Rough figures, taken from calculations and perturbed at random.

For the E<sub>bind</sub> (positive = bound) for neutral pair from neutral constituents for the complex formed by a cadmium-for-gallium substitution and an iron-for-gallium substitution in wurtzite GaN (P6<sub>3</sub>mc), the approximate HSE value is about 0.72 eV.
For reference, the approximate r2SCAN+rVV10 with HSE06 band edges conduction band offset ΔE<sub>c</sub> (positive if lower in GeI<sub>2</sub>) for SnS2 on GeI2 is -0.9 eV.
System: the complex formed by a chlorine-for-oxygen substitution and a missing oxygen atom in α-Al<sub>2</sub>O<sub>3</sub>; functional: approximate r²SCAN; minimum energy found with respect to the nearest pair for charge +3 and defect–defect distance 3.79 Å: about 0.99 eV.
Question: For Lu on Hf's site next to a vacancy of O in monoclinic HfO2 (P21/c), what is the charge-state transition level (+/0) under the CBM in approximate HSE? Answer: about 1.60 eV.
If approximate r2SCAN+rVV10 with HSE06 band edges is used for MoSeS/HfS<sub>2</sub> bilayer, the resulting conduction band offset ΔE<sub>c</sub> (positive if lower in HfS<sub>2</sub>) is about 0.58 eV.
For reference, the approximate HSE metastable charge-state transition level (−/2−) under the CBM for the complex formed by a nitrogen-for-oxygen substitution and an yttrium-for-titanium substitution in anatase TiO<sub>2</sub> is about 1.0 eV.
The predicted ΔE<sub>seg</sub> (bulk Si → interface) for GaP on Si(001) with B incorporated on Si sites at the interface (1.69×10¹⁴ atoms/cm²), using approximate HSE, is -0.23 eV.
Question: For an interfacial C_Ge or C_Si defect in the Si<sub>0.5</sub>Ge<sub>0.5</sub>/Si(111) heterostructure (1.95×10¹⁴ atoms/cm²) (remark: the alloy is an ordered stand-in), what is the band offset shift (Si<sub>0.5</sub>Ge<sub>0.5</sub> − Si) in approximate HSE? Answer: about 0.0 eV.
Method: approximate HSE; property: E<sub>bind</sub> (positive = bound) for neutral pair from neutral constituents; structure: the complex formed by gallium on the antimony site and a zinc-for-gallium substitution in cubic GaSb (remark: Ga_Sb(0) may not be converged); value: 0.41 eV.
Estimated metastable charge-state transition level (+/0) referenced to the VBM for the complex formed by a nitrogen-for-oxygen substitution and a nitrogen-for-oxygen substitution in ordered Hf<sub>0.5</sub>Zr<sub>0.5</sub>O<sub>2</sub> (Pc, modeled as an ordered alloy) (approximate HSE): 2.92 eV.
For a system consisting of diffusion of the Pd<sub>W</sub>-v<sub>W</sub> complex in bcc W (Im-3m), the approximate r²SCAN Arrhenius activation energy for diffusion is about 4.87 eV.
We consider an interfacial Sn_Ge or Sn_Si defect in the Si<sub>0.5</sub>Ge<sub>0.5</sub>/Si(110) heterostructure (1.19×10¹⁴ atoms/cm²) (remark: the alloy is an ordered stand-in), for which the approximate HSE E(Si site, bulk Si<sub>0.5</sub>Ge<sub>0.5</sub>) − E(main interface site) is 0.00 eV.
